cubic InRhSc₂ (Fm3̄m), (110) face by an ML model of the study of adsorption in HSE06 (starting from r2SCAN's structures) => O adsorption energy (HSE06) -2.5 eV
NaPd2Te3 (R3m), (0001) surface by ML-RPBE => RPBE ΔE_ads(*N) 2.1 eV
monoclinic MgMoO₆Y₂ (P2₁/c), (110) face by ML-RPBE => RPBE ΔE_ads(*H) -0.4 eV
tetragonal LaPd₂Sr₂ (P4/mbm), (310) face by an ML model of the study of adsorption in HSE06+D4 (starting from r2SCAN's structures) => ΔE_H* (HSE06+D4) -0.9 eV
cubic Ag₂AuSc (Fm3̄m), (110) face by ML-RPBE => RPBE ΔE_ads(*C) 2.8 eV
ErMnAl (Imma), (121) surface by ML-r2SCAN => CO adsorption energy using the regularized-restored SCAN (r²SCAN) functional -2.2 eV
chalcopyrite AgAlTe₂, (110) face by an ML model of the study of adsorption in HSE06 (starting from r2SCAN+rVV10's structures) => H adsorption energy (HSE06) 0.8 eV
orthorhombic AlCo₂Y₂ (Immm), (012) face by an ML model of the study of adsorption in HSE06 (starting from r2SCAN's structures) => energy of adsorption of CO from the Heyd–Scuseria–Ernzerhof (HSE06) functional -2.5 eV